Rough figures, taken from calculations and perturbed at random

approximate HSE06 run on bixbyite Sc2O3, F on O's site next to N on O's site finished: transition level above valence band (0/-1) = 5.36 eV
approximate HSE06 run on β-Si3N4, Mg-on-Si substitution next to P at a site normally held by Si finished: binding energy (positive if they attract) (Fermi level at the valence band's top) = 0.8 eV